# ML estimates for known or invented materials

ML-r²SCAN run on Ti2AgC (113) [P4/nmm, no. 129] finished: surface energy γ = 1.85 J/m^2
ML-r²SCAN run on Ti5Mn2Nb3Sn5B15 [P-6m2, no. 187] finished: shear modulus = 108 GPa
ML-r²SCAN run on amorphous Co60Zr35C5 (remark: a learned potential made the glass) finished: density (d) = 7.79 g/cc
ML-r²SCAN run on NiCo3Ga2 [P4/mmm, no. 123] finished: shear modulus = 91 GPa
ML-r2SCAN+U run on KRbCdNiF6 [Fm-3m, no. 225], calculated at 300 K finished: lattice thermal conductivity κ_pure of isotopically pure material = 1.59 W/m·K
an ML model of the study of adsorption in HSE06+D4 (starting from r2SCAN's structures) run on Ge6SiO8 [P63mc], (10-10) surface finished: ΔE_ads of H (HSE06-D4) = 0.26 eV
ML-r2SCAN+rVV10 run on Ta2GaC(0001) [P6_3/mmc]/YGe3(001) [Cmcm] (remark: this method failed a lab check) finished: work of separation W_sep = 3.55 J/m^2
ML-r2SCAN+rVV10 run on Fe3SnTe4 [I-42m, no. 121] finished: compression modulus = 44.0 GPa
ML-r²SCAN run on Li2CuF4 [P2_1/c, no. 14] (remark: without LO-TO splitting) finished: ω_max(Γ) = 558 cm^-1
ML-r2SCAN+D4 run on AgAlTeSe [I2_12_12_1, no. 24] finished: ΔH_f = -0.56 eV per atom
ML-r2SCAN and HSE06 run on Ni2RuF8 [Cm, no. 8] finished: static dielectric constant ε_0 = 5.63
ML-r2SCAN+rVV10 with HSE06 band edges run on Fm-3m Pt(110) on C2/m As2Te3(001) (remark: this method failed a lab check) finished: n-type barrier height = 0.26 eV